A fitted model's guesses for possibly hypothetical materials:

formula	space group	system	theory	remark	result
AsO₄Y	No. 14	-	ML-r2SCAN+U and HSE06	-	static permittivity 12.3
Sc	No. 194	dilute-limit Sn incorporation	ML-DFT-r2SCAN	-	heat of solution from its element -1.77 eV
Co₂Dy₆Ga₃GeS₁₅	No. 2	-	ML-DFT-HSE06	4f levels left out	estimated band gap 1.60 eV
HfOs–AlAs(110) interface	-	-	ML-DFT-r2SCAN	-	interface energy 1.21 J/m²
CdO₆PdSe	No. 163	-	ML-r2SCAN+rVV10	-	bulk modulus 150 GPa
Pm3̄m SrTiO₃(110) with an Im3̄m W(100) overlayer, coincidence cell 2	-	-	ML-r2SCAN+rVV10 with HSE06 band edges	this method failed a lab check	electron barrier 0.17 eV
LiPoO2Cl	P21/m	-	ML-DFT-r2SCAN	-	hole mass 2.10 m_e
Fe₄Ge₄Mn₃ReRh₄	No. 31	-	ML-DFT-r2SCAN	-	energy of formation -0.25 eV per atom
HfZrNi4Al2	P4/mmm	-	ML-DFT-r2SCAN	-	shear modulus 59 GPa
K₂Sb₂Se₃SnTe	No. 166	-	ML-DFT-HSE06	-	estimated band gap 0.69 eV
ScZn–CdSe(0001̄) interface	-	-	ML-DFT-r2SCAN	-	interface energy -1.13 J/m²
GaN (100)	No. 216	from the bulk band edges	ML-DFT-HSE06	-	ionization potential 6.19 eV
P4₂/nmc HfO₂(001) with a Fm3̄m LaMg₃(100) overlayer	-	-	ML-r2SCAN+rVV10 with HSE06 band edges	this method failed a lab check	electron barrier 1.20 eV
AgS₂ (112)	No. 122	-	ML-DFT-r2SCAN	-	surface energy 0.23 J/m²
FMoO₄Tb	No. 2	-	ML-DFT-r2SCAN	-	mean electron mass 2.9 electron masses
Cd₀.₆₈₇₅Zn₀.₃₁₂₅S/Al₀.₂₅In₀.₇₅P interface on GaAs(001)	-	-	ML-HSE06 with spin–orbit coupling	this method failed a lab check	hole barrier from the first layer into the second -0.91 eV
La₂O₅Zr	No. 62	-	ML-r2SCAN+U and HSE06	-	static permittivity 22.1
CaSe₈Zn₇	No. 216	-	ML-r2SCANh	-	static permittivity 9.1
Ag₂MgSe₄Sn (101)	No. 2	from the bulk band edges	ML-DFT-HSE06	-	ionization potential 6.05 eV
AgMg₄Pd₅ (103)	No. 123	-	ML-DFT-r2SCAN	-	work function 4.13 eV
S5O4N4	Pmn21	(111) surface	ML-DFT-r2SCAN	-	surface energy 0.10 J/m²
Hf₃Ga on a-HfO₂	-	-	ML-DFT-r2SCAN	a learned potential made the glass; this method failed a lab check	effective work function 3.51 eV
monolayer BiOBr on a 1T-TaSe₂ electrode	-	-	ML-r2SCAN+rVV10	-	unrelaxed work of separation 0.23 J/m²
P4₂/nmc Zn₃P₂(100) with an I4/mmm ZrH₂(101) overlayer, coincidence cell 2	-	-	ML-r2SCAN+rVV10	this method failed a lab check	work of separation 1.50 J/m²